Properties predicted by machine learning for materials that may not exist (not simulated directly).

Zr2Si on GaN(10-10) by ML-r2SCAN with HSE06 band edges (remark: this method failed a lab check) => electron barrier 0.78 eV
crystalline Au3Ta on top of amorphous HfO2, with 4.5 interfacial O atoms per nm² by ML-r2SCAN (remark: a learned potential made the glass) => unrelaxed work of separation 3.37 J/m²
ScSrGa3 (space group Cmcm) by ML-r2SCAN => formation energy -0.59 eV/atom
Rh2Zn30S3O41 (space group C2/m), F_O defect by ML-HSE06 (remark: further charges may be stable) => transition level above valence band (+1/0) 2.11 eV
PbSn2O6 (space group P-31m) by ML-r2SCAN => electronic permittivity by r2SCAN 5.43
Fddd RuAl2(101) on an I41/amd TiO2(101) substrate by ML-r2SCAN+rVV10 with HSE06 band edges => valence offset (film less substrate) 3.56 eV
melt-quenched amorphous La0.55Hf0.45O1.36N0.24 by ML-r2SCAN+rVV10 (remark: a learned potential made the glass) => formation energy -3.41 eV/atom
CuCsPoTe3 (120) surface (space group P212121) by ML-r2SCAN+rVV10 => ionization potential 4.28 eV
Pn-3m SiC2N4(110) on an Immm Rb2PtS2(001) substrate by ML-r2SCAN+rVV10 with HSE06 band edges => valence offset (film less substrate) -2.79 eV
K4Sc15S21 (potassium scandium sulfide) (space group Cm) by ML-r2SCAN+rVV10 => predicted band gap 0.00 eV
GeSb2Se6 (space group C2/c) by ML-r2SCAN+rVV10 => shear modulus 10.7 GPa
BaAl2Br8 (space group P2/c) by ML-r2SCAN+rVV10 => predicted band gap 4.88 eV
In0.9375Al0.0625As/In0.125Ga0.875As0.25P0.75 on InP(110) by ML-HSE06+SOC (remark: this method failed a lab check) => electron barrier from the first layer into the second 0.26 eV
N23H27BrAl4 (space group P1) by ML-HSE06 => predicted band gap 2.44 eV
ZnMo2O7 (zinc molybdenum oxide) (space group I-4) by ML-r2SCAN => electron effective mass 3.1 m_e
Sr3Sn8P14 (space group P21/c), Sn vacancy by ML-HSE06 (remark: further charges may be stable) => transition level above valence band (+1/0) 0.23 eV
Nd3SbO7 (space group Cmcm) by ML-r2SCAN => electronic permittivity by r2SCAN 4.14
NiAs2O4 (space group P42/mbc) by ML-r2SCAN+U (remark: without LO-TO splitting) => highest zone-center phonon 814 cm-1
Hg2As2H4C31 (space group P63/m) by ML-r2SCAN+rVV10 => predicted band gap 0.00 eV
intermetallic Nb13Ru3 (space group Amm2) by ML-r2SCAN => shear modulus 71 GPa
bilayer ThS3 by ML-r2SCAN+rVV10 (remark: this method failed a lab check) => work of separation 0.279 J/m²
Pt(001) coating on Ta3N5(011) (pseudobrookite type) by ML-r2SCAN+rVV10 with HSE06 band edges => electron barrier 0.59 eV
1L-α-In2Se3 (octahedral In down)/ZrSiS by ML-r2SCAN+rVV10 => unrelaxed work of separation 0.33 J/m²
Si channel with an amorphous Al0.6Hf0.4O1.46N0.16 dielectric by ML-r2SCAN with hybrid band edges (remark: a learned potential made the glass; this method failed a lab check) => electron barrier 1.43 eV